Properties predicted by machine learning for known or invented materials (not calculations)

[ML-r2SCAN+rVV10 with HSE06 band edges] rhombohedral LiCoO2(0001)/cubic Ge(110): VBM of LiCoO2 relative to Ge = -1.83 eV